Learned estimates of DFT results for real and hypothetical materials:

crystalline HfNb gate on a-SiO<sub>2</sub> | ML-r²SCAN (remark: a learned potential made the glass; this method failed a lab check) | effective work function: 3.7 eV
Fm-3m Ag(110) on Pn-3m Ag2O(110), fit 2 | ML-r²SCAN+rVV10 (remark: this method failed a lab check) | work of separation per unit area: 1.8 J/m2
monoclinic CuCdBiS<sub>3</sub> (Cc), (13-3) face | ML-r²SCAN+rVV10 | specific surface energy: 0.5 J/m2
tetragonal Sc<sub>7</sub>V<sub>8</sub>AsO<sub>32</sub> (I-4), (001) face | ML-r²SCAN | specific surface energy: 0.7 J/m2
ML WS<sub>2</sub> covered by a-ZrO<sub>1.45</sub>N<sub>0.36</sub> | ML-r²SCAN with hybrid band edges (remark: a learned potential made the glass; this method failed a lab check) | conduction band offset E<sub>c</sub>(Zr<sub>1</sub>O<sub>1.45</sub>N<sub>0.36</sub>) − E<sub>c</sub>(WS<sub>2</sub>): 1.2 eV
orthorhombic Zn<sub>5</sub>In<sub>2</sub> (Ibam), Zn hopping between interstitial positions, path: the easiest | ML-r²SCAN on a learned potential's paths | E<sub>m</sub>: 0.1 eV
hexagonal Zr<sub>7</sub>ScAl<sub>24</sub>Fe<sub>44</sub> (P-6m2) | ML-r²SCAN | formation energy per atom: -0.2 eV/atom
Fm-3m CdF<sub>2</sub>(110) on top of R-3 ZnPtF<sub>6</sub>(11-20) | ML-r²SCAN+rVV10 with HSE06 band edges | valence band offset E<sub>v</sub>(CdF<sub>2</sub>) − E<sub>v</sub>(ZnPtF<sub>6</sub>): -0.6 eV
orthorhombic Pt<sub>2</sub>Se<sub>3</sub> (Pmmn) | ML-DD-r²SCANH with spin-orbit coupling | predicted electronic band gap: 0.6 eV
ZrRu on ZnS(110) | ML-r²SCAN with HSE06 band edges (remark: this method failed a lab check) | electron barrier height: 1.0 eV
rhombohedral PdZn (R-3m), (01-12) face | an ML model of the study of adsorption in HSE06 (starting from r²SCAN+rVV10's structures) | hybrid-DFT (HSE06) adsorption energy for *S: -0.9 eV
AlTiNbO6 (Pc), O migration by the vacancy mechanism, charge: -2, path: the easiest | ML-r²SCAN on a learned potential's paths | E<sub>m</sub>: 1.2 eV